A fitted model's guesses for known or invented materials (not first-principles results)

When an IrGe/AlGaN2(10-10) Schottky contact is calculated with ML-DFT-r2SCAN, the γ_int is 1.81 J/m^2.

We ran ML-DFT-r2SCAN on a Mo3Ge/diamond(110) Schottky contact and found that its γ_int is 4.03 J/m^2.

We ran ML-DFT-r2SCAN on a PtGa2/AlSb(110) Schottky contact and found that its γ_int is 0.50 J/m^2.

When a Ta2AlC/In2AsP(001) Schottky contact is calculated with ML-DFT-r2SCAN, the γ_int is 0.44 J/m^2.

When CoSi on c-BN(001) is calculated with ML-DFT-r2SCAN, the γ_int is 4.41 J/m^2.

When a Ni2Ga3/Si(111) Schottky contact is calculated with ML-DFT-r2SCAN, the γ_int is 0.75 J/m^2.

When a Pt2Te3/Si(111) Schottky contact, with segregated Al is calculated with ML-DFT-r2SCAN, the γ_int is -0.08 J/m^2.

When NbC on Ga2AsP(110) is calculated with ML-DFT-r2SCAN, the γ_int is 0.74 J/m^2.